Values estimated by a neural network for materials that may not exist (not simulated directly):

Compound & Symmetry & System & Method & Remark & Result \\
\hline
La3ZnIn2 & P-3m1 & - & ML-DFT (r2SCAN) & - & unscreened plasma frequency 2.60 eV \\
Co6Cu15Ni3B2 & I4/m & - & ML-DFT (PBEsol) & - & modulus of rigidity 71 GPa \\
Ti2SnO4 & Pmma & neutral O vacancy, O-rich & ML-DFT (r2SCAN) & - & energy of formation 5.15 eV \\
Al4Co3W6S14 & P1 & - & ML-DFT (PBEsol) & - & formation energy -0.71 eV/atom \\
Pb(111) on ThO2(111) (fluorite structure) & - & - & ML-r2SCAN+rVV10 with HSE06 band edges & - & Ec − EF at the interface 2.51 eV \\
Ccce AuSn4(001) on F-43m BAs(100), fit 3 & - & - & ML-r2SCAN+rVV10 with HSE06 band edges & this method failed a lab check & Ec − EF at the interface 1.56 eV \\
InF3 & R-3c & Ni on In's site & ML-hybrid DFT (HSE06) & further charges may be stable & (0/-) defect level above the top of the valence band 2.68 eV \\
Cs4K2SbAs & P-6m2 & - & ML-r2SCAN+rVV10 & - & electron band mass 0.207 m_e \\
TiAl(101) on LaOBr(001) (matlockite structure) & - & - & ML-r2SCAN+rVV10 with HSE06 band edges & - & Ec − EF at the interface 1.19 eV \\
C6H13NO4 & C2221 & - & ML-r2SCAN+U and HSE06 & - & ion-clamped dielectric constant 2.33 \\
Al0.75Ga0.25Sb/Hg0.125Zn0.375Cd0.5Te on GaSb(001) & - & - & ML-HSE06 + SOC & this method failed a lab check & VBO (Al0.75Ga0.25Sb relative to Hg0.125Zn0.375Cd0.5Te) 0.23 eV \\
(011)-oriented RbHY2O4 surface & P21/c & from the bulk band edges & ML-r2SCAN+rVV10 & - & VBM depth below vacuum 4.56 eV \\
Y8C3Se3S & P-3m1 & - & ML-hybrid DFT (HSE06) & - & estimated bandgap 0.00 eV \\
Ni2Rh2IrPt2 & C2/m & (100) surface & ML-DFT (r2SCAN) & - & adsorption energy of H2O calculated with the r²SCAN functional -0.58 eV \\
SbSiC & P3m1 & - & ML-DFT (PBEsol) & - & bulk modulus B 60 GPa \\
junction between lanthanum scandate and Ba0.5Sr0.5Hf0.25Ti0.75O3 on SrZrO3(001) & - & - & an ML model of a dielectric-dependent hybrid + SOC & this method failed a lab check & CBO (Ba0.5Sr0.5Hf0.25Ti0.75O3 relative to LaScO3) -2.52 eV \\
P63/mmc Ti(0001) on R-3c Fe2O3(01-12) & - & - & ML-r2SCAN+rVV10 with HSE06 band edges & this method failed a lab check & Ec − EF at the interface 0.96 eV \\
In2MnSi & Pnma & neutral Mn vacancy (VMn), manganese chemical potential at its upper limit & ML-DFT (r2SCAN) & - & energy of formation 1.00 eV \\
In7AlSb8 & F-43m & C on Sb's site & ML-hybrid DFT (HSE06) & further charges may be stable & (0/-) defect level above the top of the valence band 0.03 eV \\
Co3NPd2 & P4mm & - & ML-DFT (r2SCAN) & - & modulus of rigidity 75 GPa \\
Si0.125Ge0.875/Zn0.375Cd0.625S on GaAs(001) & - & - & ML-HSE06 + SOC & this method failed a lab check & CBO (Zn0.375Cd0.625S relative to Si0.125Ge0.875) -0.37 eV \\
(011)-oriented Ir2Ga9 surface & Pmma & - & ML-DFT (r2SCAN) & - & surface energy per unit area 0.96 J/m² \\
amorphous Zr-Ti-Si-P (28 at.% Ti, 21 at.% Si and 13 at.% P, balance Zr) & - & - & ML-DFT (r2SCAN) & a learned potential made the glass & dens. 5.35 g/cm^3 \\
CoPt3/germanium(110) & - & - & ML-r2SCAN with HSE06 band edges & this method failed a lab check & Ec − EF at the interface 0.64 eV \\
Mg2P2Se6 & R-3 & F on Se's site & ML-hybrid DFT (HSE06) & further charges may be stable & (+/0) defect level above the top of the valence band 0.66 eV \\
NiOAl2 & P-3m1 & neutral Al vacancy (VAl), aluminum chemical potential at its upper limit & ML-DFT (r2SCAN) & - & energy of formation 2.42 eV \\
Sr3Tm8ZnO16 & Cmcm & Sr vacancy & ML-DD-RSH-CAM & further charges may be stable; 4f levels left out & (0/-) defect level above the top of the valence band 1.73 eV \\
Co2FeGa(111)/scandium vanadate (101) Schottky contact & - & - & ML-r2SCAN+rVV10 with HSE06 band edges & this method failed a lab check & Ec − EF at the interface 0.38 eV \\
GdCo3NiPt & P-6m2 & - & ML-DFT (r2SCAN) & - & unscreened plasma frequency 3.94 eV \\
C30H24Br6V4O8Cu2 & P-1 & - & ML-r2SCAN+rVV10 & - & estimated bandgap 1.45 eV \\
CaZn3O4 & Cmmm & - & ML-r2SCAN and HSE06 & - & static dielectric constant ε0 25.0 \\
CsBC3ClF9 & P213 & neutral F vacancy (VF), fluorine chemical potential at its upper limit & ML-DFT (r2SCAN) & - & energy of formation 4.50 eV \\